Values estimated by a neural network for possibly hypothetical materials

When the (10-11) facet of Pt3Ru4 (R-3m, #166) is calculated with ML-r2SCAN, the work function is 5.07 eV.
When TeSeO (R-3m, #166) is calculated with ML-r2SCAN, quasi-harmonic to first order, the mean linear thermal expansion at 300 K by r2SCAN is 23.1 10⁻⁶/K.
We ran ML-r2SCAN on La2VCu3Pd2SO6 (C2) and found that its plasma frequency is 1.35 eV.
We ran ML-r2SCAN+rVV10 on Ti32.9Mg11O15.2N41 glass (remark: a learned potential made the glass) and found that its formation energy is -1.98 eV/atom.
We ran ML-r2SCAN on In4SnS3 (P2_1/c, #14) (remark: without LO-TO splitting) and found that its highest zone-center phonon is 256 cm⁻¹.
When amorphous Hf70Si26Al4 oxide is calculated with ML-r2SCAN (remark: a learned potential made the glass), the static dielectric constant is 13.4.
We ran ML-HSE06 on MnGa4As4Se (R3m, #160) and found that its predicted band gap is 1.34 eV.
We ran ML-r2SCAN+rVV10, averaged at 300 K on Ba2CdZr3O9 (Pmn21) and found that its mean hole mass is 2.74 mₑ.
When LaScO3/PbTiO3 on NdScO3(001) is calculated with an ML model of a dielectric-dependent hybrid with spin–orbit coupling (remark: this method failed a lab check), the hole barrier from the first layer into the second is -1.14 eV.
We ran ML-r2SCAN on Si18.8Y12Al5.4O63.8 glass (remark: a learned potential made the glass) and found that its static dielectric constant is 8.8.
When the WO3 (010)/Cd (0001) interface is calculated with ML-r2SCAN+rVV10 with HSE06 band edges, the electron barrier is 0.10 eV.
When ScRhF6 (P312, #149) is calculated with ML-r2SCAN and HSE06, the electronic permittivity is 2.59.
When the (10-10) facet of Th3AlC2 (P6_3/mmc, #194) is calculated with an ML model of the study of adsorption in HSE06 (starting from r2SCAN's structures), the adsorption energy of S by HSE06 is -3.15 eV.
We ran ML-r2SCAN on Sc and Bi on each other's sites in Bi15Sc16TcO48 (R3, #146) (charge: 0) and found that its energy to exchange two nearby atoms is 0.50 eV.
We ran ML-r2SCAN on the (011) surface of ZnSi (Cmcm) and found that its work function is 4.47 eV.
When BiGeTe2 (R-3m) is calculated with ML-r2SCAN+rVV10, the shear modulus is 14.4 GPa.